Estimated by a model fitted to DFT

R-3c InF3(0001) on Fm-3m Be2C(111) was studied in surrogate r2SCAN+rVV10, where its W$_{sep}$ equals 2.09 J/m2.

Within surrogate r2SCAN+rVV10, an InBi(001) [P4/nmm]/Au(111) [Fm$\bar{3}$m] stack is found to have a W$_{sep}$ of 1.04 J/m2.

Within surrogate r2SCAN+rVV10, a Nb$_{3}$Si(100) [P4$_{2}$/n]/K(110) [Im$\bar{3}$m] stack is found to have a W$_{sep}$ of 0.91 J/m2.

Within surrogate r2SCAN+rVV10, an YH$_{2}$(111) [Fm$\bar{3}$m]/ThGe(100) [Fm$\bar{3}$m] stack is found to have a W$_{sep}$ of 1.55 J/m2.

a Pt$_{6}$Si$_{5}$(001) [P2$_{1}$/m]/Bi$_{2}$Ir$_{2}$O$_{7}$(111) [Fd$\bar{3}$m] stack was studied in surrogate r2SCAN+rVV10, where its W$_{sep}$ equals 2.82 J/m2.

Within surrogate r2SCAN+rVV10, a NiB(110) [Cmcm]/Al(111) [Fm$\bar{3}$m] stack is found to have a W$_{sep}$ of 3.09 J/m2.

a LuRh$_{2}$(111) [Fd$\bar{3}$m]/InSb(111)A [F$\bar{4}$3m] stack was studied in surrogate r2SCAN+rVV10 (remark: this method failed a lab check: work of separation), where its W$_{sep}$ equals 2.43 J/m2.

Within surrogate r2SCAN+rVV10, a NdSb(100) [Fm$\bar{3}$m]/Mo(110) [Im$\bar{3}$m] stack is found to have a W$_{sep}$ of 2.44 J/m2.

a Co(111) [Fm$\bar{3}$m]/TiGe$_{2}$(010) [Fddd] stack was studied in surrogate r2SCAN+rVV10, where its W$_{sep}$ equals 3.33 J/m2.

Within surrogate r2SCAN+rVV10, a TiAl$_{3}$(112) [I4/mmm]/Ba$_{3}$SiO$_{5}$(110) [I4/mcm] stack (remark: this method failed a lab check: work of separation) is found to have a W$_{sep}$ of 1.77 J/m2.

a ScPt$_{3}$(111) [Pm$\bar{3}$m]/CrB(010) [Cmcm] stack was studied in surrogate r2SCAN+rVV10, where its W$_{sep}$ equals 4.18 J/m2.

Within surrogate r2SCAN+rVV10, a TiW(100) [Fd$\bar{3}$m] [bcc (100)]/BeO(11$\bar{2}$0) [P6$_{3}$mc] stack (remark: this method failed a lab check: work of separation) is found to have a W$_{sep}$ of 2.29 J/m2.

P63/mmc Ta4AlC3(0001) on R-3m KLaO2(10-14) was studied in surrogate r2SCAN+rVV10 (remark: this method failed a lab check: work of separation), where its W$_{sep}$ equals 0.91 J/m2.

Within surrogate r2SCAN+rVV10, I4/mmm In(110) on I4/mcm Fe2B(101) is found to have a W$_{sep}$ of 2.32 J/m2.

Within surrogate r2SCAN+rVV10, I4/mcm Ta5Si3(101) on P63/mmc Cr2AlC(0001) is found to have a W$_{sep}$ of 5.24 J/m2.

Within surrogate r2SCAN+rVV10, R-3m Bi(0001) on Fm-3m AgBr(100) (remark: this method failed a lab check: work of separation) is found to have a W$_{sep}$ of 0.51 J/m2.

Within surrogate r2SCAN+rVV10, a RbN$_{3}$(001) [I4/mcm]/RbTbSe$_{2}$(10$\bar{1}$4) [R$\bar{3}$m] stack is found to have a W$_{sep}$ of 0.5 J/m2.

Within surrogate r2SCAN+rVV10, an AuSn$_{4}$(010) [Ccce]/Re(10$\bar{1}$0) [P6$_{3}$/mmc] stack is found to have a W$_{sep}$ of 2.6 J/m2.

a Ti$_{5}$Si$_{4}$(101) [P4$_{1}$2$_{1}$2]/P(010) [Cmce] stack was studied in surrogate r2SCAN+rVV10 (remark: this method failed a lab check: work of separation), where its W$_{sep}$ equals 1.99 J/m2.

Fm-3m GeTe(100) on I4/mmm Ca4P2O(001) was studied in surrogate r2SCAN+rVV10, where its W$_{sep}$ equals 0.91 J/m2.

Within surrogate r2SCAN+rVV10, a TlAgTe(001) [Pnma]/B(10$\bar{1}$1) [R$\bar{3}$m] stack is found to have a W$_{sep}$ of 1.68 J/m2.

Pm-3m MgPd(100) on Fm-3m Al(100) was studied in surrogate r2SCAN+rVV10, where its W$_{sep}$ equals 3.52 J/m2.

Fm-3m VN(100) on I4/mmm Gd2BiO2(001) was studied in surrogate r2SCAN+rVV10, where its W$_{sep}$ equals 2.39 J/m2.

Within surrogate r2SCAN+rVV10, a TiGe$_{2}$(111) [Fddd]/PtS(101) [P4$_{2}$/mmc] stack (remark: this method failed a lab check: work of separation) is found to have a W$_{sep}$ of 1.68 J/m2.

La(001) on BeO(10−10) (wurtzite structure) was studied in surrogate r2SCAN+rVV10 (remark: this method failed a lab check: a work of adhesion's change between two substrates), where its W$_{sep}$ equals 0.66 J/m2.

Within surrogate r2SCAN+rVV10, TiN(001) deposited on Si-terminated W$_{5}$Si$_{3}$(110) (remark: this method has passed no lab check, and failed one on pairs that react) is found to have a W$_{sep}$ of 1.4 J/m2.

Within surrogate r2SCAN+rVV10, a Ta(110) [Im$\bar{3}$m]/TaIr$_{3}$(110) [Pm$\bar{3}$m] stack is found to have a W$_{sep}$ of 6.01 J/m2.

Within surrogate r2SCAN+rVV10, Im-3m W(110) on R-3m TlBiS2(01-12) (remark: this method failed a lab check: work of separation) is found to have a W$_{sep}$ of 2.34 J/m2.

Within surrogate r2SCAN+rVV10, an YCo$_{5}$(10$\bar{1}$0) [P6/mmm]/AlNbO$_{4}$(110) [C2/m] stack (remark: this method failed a lab check: work of separation) is found to have a W$_{sep}$ of 1.97 J/m2.

Within surrogate r2SCAN+rVV10, a ScB$_{2}$(0001) [P6/mmm]/YPt$_{3}$(110) [Pm$\bar{3}$m] stack is found to have a W$_{sep}$ of 5.04 J/m2.

I-42d MgGeP2(110) on P-3m1 Nd2O3(0001) was studied in surrogate r2SCAN+rVV10, where its W$_{sep}$ equals 1.04 J/m2.

Within surrogate r2SCAN+rVV10, a HfSi$_{2}$(021) [Cmcm]/Hf$_{5}$Al$_{3}$N(10$\bar{1}$0) [P6$_{3}$/mcm] stack is found to have a W$_{sep}$ of 3.2 J/m2.